Machine-learning estimates, not calculations

We ran surrogate r2SCAN+rVV10 on a film of MgF₂(110) (P4₂/mnm) on NaLuS₂(0001) (R-3m) and found that its work of separation W_sep is 0.46 J/m2.
We ran surrogate r2SCAN+rVV10 on a film of Au₂O₃(100) (Fdd2) on GaSe(0001) (P-6m2) and found that its work of separation W_sep is 0.46 J/m2.
We ran surrogate r2SCAN+rVV10 on a film of KO(010) (Cmce) on Na₄OI₂(001) (I4/mmm) and found that its work of separation W_sep is 0.37 J/m2.
We ran surrogate r2SCAN+rVV10 on Fm-3m HoTe(100) on R-3m Ca2PI(0001) (remark: this method failed a lab check: work of separation) and found that its work of separation W_sep is 0.31 J/m2.
We ran surrogate r2SCAN+rVV10 on a film of Nb₃Al₂C(100) (P4₁32) on BaS(100) (Fm-3m) (remark: this method failed a lab check: work of separation) and found that its work of separation W_sep is 1.06 J/m2.
We ran surrogate r2SCAN+rVV10 on a film of ErMg(111) (Pm-3m) on NbAs(001) (I4₁md) and found that its work of separation W_sep is 3.37 J/m2.
When a film of Pt₃Si(11-1) (C2/m) on NaCl(100) (Fm-3m) is calculated with surrogate r2SCAN+rVV10 (remark: this method failed a lab check: work of separation), the work of separation W_sep is 0.5 J/m2.
We ran surrogate r2SCAN+rVV10 on the Mg(0001)/LiAlO₂(100) (γ-LiAlO2 structure) interface (remark: this method failed a lab check: a work of adhesion's change between two substrates) and found that its work of separation W_sep is 0.31 J/m2.
We ran surrogate r2SCAN+rVV10 on a film of SrMoO₄(112) (I4₁/a) on GaSe(0001) (P-6m2) and found that its work of separation W_sep is 0.26 J/m2.
We ran surrogate r2SCAN+rVV10 on a film of TmMg(110) (Pm-3m) on CuMnAs(100) (P4/nmm) and found that its work of separation W_sep is 2.46 J/m2.
We ran surrogate r2SCAN+rVV10 on P4/nmm WO3(001) on Pnma SrHfO3(101) and found that its work of separation W_sep is 0.54 J/m2.
When a film of TaRu(110) (P4/mmm) on Ti₆O(0001) (P-31c) is calculated with surrogate r2SCAN+rVV10, the work of separation W_sep is 4.9 J/m2.
When I4/mmm TiH2(112) on I4/mmm TiGa3(101) is calculated with surrogate r2SCAN+rVV10, the work of separation W_sep is 2.21 J/m2.
We ran surrogate r2SCAN+rVV10 on Im-3m Li(100) on Fm-3m BaSe(100) (remark: this method failed a lab check: work of separation) and found that its work of separation W_sep is 0.48 J/m2.
When a film of RhTe(10-10) (P6₃/mmc) on MgAl₂Se₄(0001) (R-3m) is calculated with surrogate r2SCAN+rVV10 (remark: this method failed a lab check: work of separation), the work of separation W_sep is 0.22 J/m2.
When a film of Ir₂Si(100) (Pnma) on Sr₂Nb₂O₇(010) (Cmc2₁) is calculated with surrogate r2SCAN+rVV10 (remark: this method failed a lab check: work of separation), the work of separation W_sep is 0.93 J/m2.